| Formula | Symmetry | Case | Functional | Remark | Result |
|---|---|---|---|---|---|
| amorphous SiO2/HfO2 with a mixed-oxide dipole layer (50% Ra, 50% Th) | - | - | ML-r2SCAN | a learned potential made the glass; this method failed a lab check; the HfO2 is largely crystalline | gate threshold voltage shift -0.79 V |
| WMoSe4 | Cmm2 | V on W's site | ML-r2SCAN+rVV10 with HSE06 band edges | further charges may be stable | acceptor ionization energy (0/1-) 0.1 eV |
| SrCaZn2Sn2 | Pnma | - | ML-r2SCAN | - | B_0 46 GPa |
| rhombohedral Sr-La-Ir compound SrLa2Ir9 | R-3m | (10-14) surface | ML-r2SCAN | - | work function φ 3.6 eV |
| BaSr2O3 | P-3m1 | La on Ba's site | ML-HSE06 | further charges may be stable | donor level (1+/0) above E_v 4.1 eV |
| orthorhombic silver aluminum sulfide (AgAlS2) | Pna21 | N atom occupying a S lattice site (N_S) | ML-HSE06 | further charges may be stable | donor level (1+/0) above E_v 0.3 eV |
| CsSn2I5 | Cmmm | - | ML-r2SCAN | - | ion-clamped dielectric constant 8 |
| YCrAsO6 | P-31c | - | ML-r2SCAN+U | - | effective mass (holes) 5 m_0 |
| SrLiScSe3 | P21/m | La on Sr's site | ML-r2SCAN+rVV10 with HSE06 band edges | further charges may be stable | donor level (1+/0) above E_v 1.9 eV |
| rhombohedral LiAl6P3Se5 | R3m | - | ML-HSE06 | - | ion-clamped dielectric constant 5.9 |
| amorphous 40.7CaO-32.8SiO2-13Al2O3-13.6TiO2 (mol%) | - | - | ML-HSE06 | a learned potential made the glass | predicted band gap including tail states 4.9 eV |
| triclinic Ga2Te2Se | P1 | - | ML-r2SCAN+rVV10 | - | effective mass (holes) 0.7 m_0 |
| amorphous Y48Ag52 at 2.540 g/cm³ | - | - | ML-r2SCAN+rVV10 | a learned potential made the glass | elastic modulus 62 GPa |
| GaAs–AlGaP (37.5% Al) heterointerface on In0.125Al0.875As(001) | - | - | ML-HSE06+SOC | this method failed a lab check | CBO (second layer − the first layer) 0.0 eV |
| orthorhombic Nb-V-Ru compound Nb3V2Ru | Cmmm | (113) surface | ML-r2SCAN | - | work function φ 4.3 eV |
| monoclinic Tl2CuAsO4 | P21 | (011) surface, from the bulk band edges | ML-HSE06 | - | VBM depth below vacuum 5.5 eV |